| formula | space group | case | functional | remark | result |
|---|---|---|---|---|---|
| LiCaAlVO5HF2 | P2_1/m, monoclinic | - | ML-DFT (r2SCAN) | - | estimated band-gap energy 3.2 eV |
| Ce2Sb | I4/mmm | (001) surface | ML-DFT (r2SCAN) | - | E_vac − EF 2.3 eV |
| ScSe2 | P4/nmm, tetragonal | (1 0 0) face | ML-RPBE | - | DFT-RPBE adsorption energy E_ads of C 4.3 eV |
| amorphous Y0.36Si0.33Bi0.31O1.66 | - | - | ML-r2SCAN+rVV10 | a learned potential made the glass | formation energy per atom (E_form) -2.9 eV/atom |
| largely disordered Tc3W on amorphous HfO2 | - | - | ML-DFT (r2SCAN) | a learned potential made the glass | unrelaxed interfacial separation energy per unit area 2.7 J/m² |
| amorphous Ge70Zn17Co13 oxide | - | - | ML-DFT (r2SCAN) | a learned potential made the glass | total dielectric constant (electronic + ionic) 8 |
| CBi2O4Cl | P4/mmm | (001) surface | ML-DFT (r2SCAN) | - | VBM depth below vacuum 6.7 eV |
| Nd3TiGa5 | P63/mcm | - | ML-DFT (r2SCAN) | 4f levels left out | estimated band-gap energy 0.0 eV |
| Pd3NiMg2Y4 | P4/mmm, tetragonal | - | ML-DFT (r2SCAN) | - | electrical resistivity at 300 K 28 μΩ-cm |
| ScFeGa3 | Pm-3m | - | ML-DFT (r2SCAN) | - | plasma energy ħω_p 2.2 eV |
| C13H10Cl2O3S | P-1, triclinic | V_S migration, ion charge: 1, path: the easiest | ML-HSE06 on a learned potential's paths | - | E_mig 1.5 eV |
| Sr4OF6 | P42/nmc | - | ML-DFT (r2SCAN) | - | r2SCAN-calculated ε_inf 2.3 |
| Y2Ag7 | R-3m | (12-32) surface | ML-DFT (r2SCAN) | - | surface formation energy 1.1 J/m² |
| Be4As2S | P3m1, trigonal | (0001) face | ML-r2SCAN+rVV10 | - | surface formation energy 0.6 J/m² |
| LaSbO3 | Pnma | (102) surface, from the bulk band edges | ML-hybrid DFT (HSE06) | - | VBM depth below vacuum 5.3 eV |
| Sc(0001) on CaWO4(001) (scheelite structure) | - | - | ML-r2SCAN+rVV10 with HSE06 band edges | - | n-SBH 0.9 eV |
| NiBa2Br4 | Pbam, orthorhombic | - | ML-DFT (r2SCAN) | - | shear modulus of elasticity 10 GPa |
| ZnCd2MgTe4 | I-4, tetragonal | - | ML-DFT (r2SCAN) | - | shear modulus of elasticity 16 GPa |
| PbRh2Tb2 | P4/mbm, tetragonal | neutral Pb monovacancy, Pb-rich regime | ML-DFT (r2SCAN) | - | energy of formation 2.2 eV |
| Ag2Y6N | P2_1/c, monoclinic | - | ML-DFT-PBEsol | - | K0 66 GPa |
| HgCa2SbP | Cmc2_1, orthorhombic | - | ML-r2SCAN+rVV10 | - | me* 0.23 m_e |
| Zr5Te4/Si(111) Schottky contact | - | - | ML-r2SCAN with HSE06 band edges | this method failed a lab check | n-SBH 0.4 eV |
| CuTe4Pb3Se9 | P4_2/m, tetragonal | migration of the Cu interstitial, ion charge: 2, path: the easiest | ML-r2SCAN on a learned potential's paths | - | E_mig 0.4 eV |
| Hf3Zr2Zn2Ni3N10 | C2 | (001) surface | ML-DFT (r2SCAN) | - | VBM depth below vacuum 4.5 eV |